Crystal & Space group & Method & SOC-corrected formation energy [eV atom⁻¹] \\
\hline
In3Ge8Sn3 & Immm & ML-DFT-r2SCAN & 0.1 \\
orthorhombic Ni$_{4}$Pb$_{3}$Sn & Pmmn & ML-DFT-r2SCAN & 0.0 \\
monoclinic B$_{2}$PdAgS$_{6}$ & P2$_{1}$/c & ML-DFT-r2SCAN & -0.3 \\
monoclinic Ca$_{5}$Zn$_{2}$Sn$_{5}$ & C2/m & ML-DFT-r2SCAN & -0.6 \\
orthorhombic Zr$_{3}$InN & Cmcm & ML-DFT-r2SCAN & -1.1 \\
tetragonal Y$_{4}$NpTe$_{3}$ & I4/mmm & ML-r²SCAN+rVV10 & -1.2 \\
monoclinic Ba$_{2}$InTaO$_{6}$ & P2$_{1}$/c & ML-DFT-r2SCAN & -3.0 \\
tetragonal Zn$_{2}$PtN$_{2}$ & I4/mmm & ML-DFT-r2SCAN & 0.0 \\
monoclinic Sr$_{2}$CdO$_{3}$ & C2/c & ML-DFT-r2SCAN & -2.4 \\
orthorhombic Na$_{2}$FrSn$_{2}$Cl$_{7}$ & Imm2 & ML-r²SCAN+rVV10 & -1.7 \\
K4Cu2BiP & Amm2 & ML-r²SCAN+rVV10 & -0.4 \\
triclinic TlTcH$_{2}$Cl$_{8}$ & P$\bar{1}$ & ML-r²SCAN+rVV10 & -0.8 \\
tetragonal BaPd$_{4}$In$_{2}$ & I4/mcm & ML-DFT-r2SCAN & -0.6 \\
ScAg5Zn6 & Immm & ML-DFT-r2SCAN & -0.1 \\
tetragonal Ir$_{2}$Pt$_{9}$Pd & P4/mmm & ML-DFT-r2SCAN & 0.0 \\
CsTlMnBr4 & P2_1/m, No. 11 & ML-r²SCAN+U+rVV10 & -1.3 \\
Cs3U3CeSe8 & Pmma, No. 51 & ML-r²SCAN+rVV10 & -1.7 \\
monoclinic SrCa$_{10}$Co$_{3}$Cu$_{4}$Ge$_{6}$ & P2/m & ML-DFT-r2SCAN & -0.4 \\
trigonal CaMg$_{3}$Al$_{2}$ & P$\bar{3}$m1 & ML-DFT-r2SCAN & -0.1 \\
trigonal Ca$_{2}$Pd$_{4}$InSn & P$\bar{3}$m1 & ML-DFT-r2SCAN & -0.7 \\
orthorhombic ZnBSb$_{2}$Cl$_{12}$F$_{3}$ & Pmma & ML-r²SCAN+rVV10 & -1.5 \\
orthorhombic Ac$_{3}$V$_{3}$Ge$_{11}$Pt$_{3}$ & Cmmm & ML-DFT-r2SCAN & -0.6 \\
tetragonal Ag$_{4}$ZrTe$_{4}$ & I$\bar{4}$2m & ML-r²SCAN+rVV10 & -0.3 \\
HfZnCo & P63/mmc & ML-DFT-r2SCAN & -0.2 \\